Compound, Method, Remark, Barrier height for electrons going from the first layer to the second layer [eV]
GaAs/GaAs0.3125P0.4375Sb0.25 on Si(001), ML-HSE06+SOC, this method failed a lab check, 0.1
"In0.0625Al0.0625Ga0.875P/AlAsP (P fraction 0.4375) heterostructure, coherently strained to (001)-oriented AlP", ML-HSE06+SOC, this method failed a lab check, -0.5